Estimated by a model fitted to DFT

According to ML-HSE06, La on Zn's site next to Mg on Zn's site in zincite (ZnO) has a complex binding energy with E_F at the valence band's top of 0.02 eV.
According to ML-estimated HSE06, one H atom in an interstitial position next to I on the O sublattice in cubic In2O3 has a binding energy (positive if they attract) (I_O(+3) + H_i(+1) → I_O–H_i(+4)) of -0.8 eV.